# Properties predicted by machine learning

We ran ML-r2SCAN meta-GGA on Cd2Se3S in Pc, no. 7 and found that its ε_∞ (r2SCAN) is 8. When YGaO3/CaZrO3, pseudomorphic on BaZr0.75Ti0.25O3(001) is calculated with an ML model of a dielectric-dependent hybrid + SOC (remark: this method failed a lab check), the CBO (CaZrO3 − YGaO3) is 0.4 eV. When 2L-PtPb2O2I2 is calculated with ML-r²SCAN+rVV10 (remark: this method failed a lab check), the work of separation is 0.30 J m⁻². We ran ML-r2SCAN meta-GGA on KCu2S3 (potassium copper sulfide) in P21/c, no. 14 and found that its bulk modulus B is 27 GPa. When amorphous Hf18As8Sb74 (at.%) is calculated with ML-r²SCAN+rVV10 (remark: a learned potential made the glass), the E is 43 GPa. When BaTe5As4 in C2/m, no. 12 is calculated with ML-HSE06 hybrid DFT, the predicted band gap is 0.0 eV. We ran ML-r²SCAN+U and HSE06 on C4H2CoN2O5S in P21, no. 4 and found that its ε_∞ is 3.0. We ran ML-r2SCAN meta-GGA on the (102) face of Nd-Nb compound NdNb5 in P4/mmm, no. 123 and found that its electron work function is 3.7 eV. We ran ML-r2SCAN meta-GGA on amorphous Hf12Co6B10H72 (at.%) (remark: a learned potential made the glass) and found that its gravimetric density is 6.8 g/cm³. When the K-Au-Bi compound K2AuBi3 in Pm-3m, no. 221 is calculated with ML-r²SCAN+rVV10, the Drude plasma energy ħΩ_p is 5.4 eV. When 2L-Hf3Te2 is calculated with ML-r²SCAN+rVV10 (remark: this method failed a lab check), the work of separation is 0.46 J m⁻². We ran ML-HSE06 hybrid DFT on the (001) face of BaLaLiSe3 (barium lanthanum lithium selenide) in Pnma, no. 62 (from the bulk band edges) and found that its IP is 4.2 eV. When the (100) surface of CsK(NO3)2 in C2/c is calculated with ML-r2SCAN meta-GGA, the IP is 6.1 eV. When Cd0.9375Mg0.0625S0.5625Te0.4375/AlSb0.6875As0.3125, pseudomorphic on InP(001) is calculated with ML-HSE06 + SOC (remark: this method failed a lab check), the CBO (AlAs0.3125Sb0.6875 − Cd0.9375Mg0.0625S0.5625Te0.4375) is 0.8 eV. We ran an ML model of the study of adsorption in HSE06+D4 (starting from r²SCAN's structures) on the (001) face of BaTi2O4 (barium titanium oxide) in I41/a, no. 88 and found that its adsorption energy E_ads of OH calculated using HSE06 with the D4 dispersion correction is -2.0 eV. We ran ML-r2SCAN meta-GGA on the (211) face of SrIr4Ge2 (strontium iridium germanide) in P42/mnm, no. 136 and found that its electron work function is 4.1 eV. We ran ML-r²SCAN with HSE06 band edges on a tellurium atom occupying a chlorine lattice site in K3Mg2Cl7 (potassium magnesium chloride) in I4/mmm, no. 139 (remark: further charges may be stable) and found that its acceptor level (0/−) above E_v is 3.1 eV. When an Al2TiO5(010)/AgCuS(110) stack, fit 2 is calculated with ML-r²SCAN+rVV10 (remark: this method failed a lab check), the work of separation is 0.6 J m⁻². When amorphous Ti52P48 oxynitride with 81% N is calculated with ML-r²SCAN+rVV10 (remark: a learned potential made the glass), the E_form is -1.6 eV atom⁻¹. When the (10-1) face of La-Au-Ba compound La3AuBa3 in C2/m, no. 12 is calculated with ML-r2SCAN meta-GGA, the electron work function is 2.4 eV. When the Ta-Sn compound Ta5Sn3 in I4/mcm, no. 140 is calculated with ML-r2SCAN meta-GGA (remark: without LO-TO splitting), the top zone-centre optical mode is 261 cm^-1. When the Pt–Si exchange defect in CaPt2Si2 (calcium platinum silicide) in I4/mmm, no. 139 (charge: 0) is calculated with ML-r2SCAN meta-GGA, the defect formation energy E_form of a closely spaced antisite pair is 1.6 eV. We ran ML-r2SCAN meta-GGA on the Y-Ga-Ni compound YGa5Ni2 in Immm, no. 71 and found that its Drude plasma energy ħΩ_p is 5.1 eV. We ran ML-r²SCAN+rVV10 on bilayer VAsSe3 (remark: this method failed a lab check) and found that its work of separation is 0.31 J m⁻². When AuAsO4 in P3121, no. 152 is calculated with ML-r²SCAN+U and HSE06, the static k value is 5.9. We ran ML-DD-RSH-CAM on a tungsten atom occupying an arsenic lattice site in orthorhombic As2O5 (remark: further charges may be stable) and found that its donor level (+/0) above E_v is 4.1 eV. When the Mg-Ni-In compound MgNiIn5 in P4/mmm, no. 123 is calculated with ML-r2SCAN meta-GGA, the predicted band gap is 0.0 eV. We ran ML-r2SCAN meta-GGA on the Ta-Ni-Mo-Ru compound Ta4NiMoRu63 in P4/mmm, no. 123 and found that its predicted band gap is 0.0 eV. We ran ML-r2SCAN meta-GGA on the (001) face of Hf-Ti-Ag compound HfTiAg4 in P4/mmm, no. 123 and found that its E_surf is 1.3 J m⁻². When a PdSn contact to InGaP2(001) is calculated with ML-r²SCAN with HSE06 band edges (remark: this method failed a lab check), the n-type Schottky barrier is 0.9 eV. We ran ML-r²SCAN+rVV10 on bilayer Na2Pt(OK)6 (remark: this method failed a lab check) and found that its work of separation is 0.35 J m⁻². We ran ML-r²SCAN with hybrid band edges on amorphous Ti0.8B0.2O1.63N0.18 deposited on GaSb (remark: a learned potential made the glass; this method failed a lab check) and found that its CBO (barrier for electrons) is 0.8 eV.